Approximate values: calculated results with some random noise added.

Property: separation work; system: cubic BeTe(100) on an orthorhombic SrBi2Ta2O9(100) substrate; approximate r2SCAN+rVV10 value: about 1.92 J m-2.
Method: approximate r2SCAN+rVV10; property: separation work; structure: orthorhombic Cu3Sn(100) on a tetragonal MnPd(101) substrate; value: 2.62 J m-2.
The approximate r2SCAN+rVV10 number for the ideal work of separation (W_sep) of the Ni(111)–C(111) (diamond structure) interface (remark: this method failed its lab check) is about 2.59 J m-2.
In the approximate r2SCAN+rVV10 description of hexagonal CuI(10-10) on a trigonal La2O2Se(0001) substrate, the separation work is 0.37 J m-2.
We consider the Ir(111)–ZnO(11−20) (wurtzite type) interface (remark: this method failed a lab check: a work of adhesion's change between two substrates), for which the approximate r2SCAN+rVV10 ideal work of separation (W_sep) is 1.7 J m-2.
The separation work that approximate r2SCAN+rVV10 assigns to hexagonal BaNiO3(11-20) on a cubic SiC2N4(100) substrate is 0.5 J m-2.
For the separation work of orthorhombic LaYO3(110) on a hexagonal MgMoN2(10-10) substrate, approximate r2SCAN+rVV10 yields about 1.3 J m-2.
In the case of tetragonal WSi2(001) on a tetragonal CuPN2(101) substrate (remark: this method failed a lab check: work of separation), the separation work from approximate r2SCAN+rVV10 is 3.1 J m-2.
